Crystal & Symmetry & Case & Theory & Remark & Result \\
\hline
Sr$_4$SiSe$_2$ & #63 & - & ML-HSE06 & - & estimated bandgap energy 0.2 eV \\
SrZrO$_3$/NaSbO$_3$ heterostructure, (001) orientation, at the in-plane lattice constant of SrTiO$_3$ & - & - & an ML model of a dielectric-dependent hybrid + SOC & this method failed a lab check & electron barrier from SrZrO$_3$ into NaSbO$_3$ -3.1 eV \\
Fm-3m PaN(111) on P6/mmm TaB2(10-11), fit 2 & - & - & ML-r2SCAN+rVV10 & this method failed a lab check & ideal work of separation 3.7 J m⁻² \\
arsenic in gold at 850 K & - & - & ML-r²SCAN & - & free energy of solute segregation to grain boundaries -0.4 eV \\
glassy (La$_2$O$_3$)$_{0.698}$(Nb$_2$O$_5$)$_{0.189}$(HfO$_2$)$_{0.113}$ & - & - & ML-r2SCAN+rVV10 & a learned potential made the glass & density 6.2 g/cm³ \\
ScPO4 & I41/amd & interstitial H & an ML model of the study of a defect (r2SCAN, against HSE06's band edges) & further charges may be stable & defect formation enthalpy at mid-gap E$_F$ under the growth conditions most favourable to the defect 1.7 eV \\
CuScRh$_2$ & #123 & - & ML-r²SCAN & - & Drude plasma energy ħΩ_p 5.3 eV \\
KCo$_2$O$_4$ & #113 & - & ML-PBEsol+U & - & static ε$_r$ 10 \\